Estimated by a model fitted to DFT

Q: What does ML-estimated HSE give for the zirconium-gallium pair ($\mathrm{Zr_{Al}}$–$\mathrm{Ga_{N}}$) in Al1 N1 (remark: shallow levels aren't counted)?
A: The transition level above valence band (+2/+1) is 1.65 eV.